Rough figures, taken from calculations and perturbed at random.

System: migration of the lanthanum interstitial in wurtzite ZnO (P63mc, triply positive) (remark: In r2SCAN a form with the displaced host atom further from the guest, or the host further rearranged, lies up to 0.5 eV below the lowest compact form); functional: approximate hybrid DFT (HSE06); 3D migration barrier: about 1.2 eV.
For a Ta2Si contact on Si(111), with N segregated at the interface (remark: this method failed its lab check), the n-type SBH at the approximate r2SCAN with HSE06 band edges level of theory is about 0.5 eV.
If approximate hybrid DFT (HSE06) is used for a nearest-neighbor N_C–N_C pair in 4H-SiC, the resulting binding energy of the complex for neutral defects (energy released on pairing) is about 0.23 eV.
Result for a nearest-neighbor Be_Ga–F_N pair in wurtzite GaN (P63mc), approximate hybrid DFT (HSE06) level, binding energy of the complex for Fermi energy at mid-gap (energy released on pairing): about 1.8 eV.
In this work, the metastable (0/1-) acceptor level above the valence band for V_In in ZnGaInO4 (P2/m, ordered alloy) (remark: the host may rearrange around v_In(0)) at the approximate DFT (r2SCAN) level is 0.63 eV.
We consider a nearest-neighbor Al_Hf–La_Hf pair in ferroelectric orthorhombic HfO2 (remark: the host may rearrange around Al_Hf–La_Hf(0)), for which the approximate hybrid DFT (HSE06) binding energy of the complex for neutral defects (energy released on pairing) is about 1.50 eV.
In this work, the binding energy of the complex for neutral defects (energy released on pairing) for a nearest-neighbor As_Si–V_C pair in 4H-SiC (P63mc) at the approximate hybrid DFT (HSE06) level is 2.8 eV.
In the approximate DFT (r2SCAN) description of migration of the silver interstitial in rutile SnO2 (P42/mnm, singly positive), the Em (3D, upper bound) is 1.44 eV.
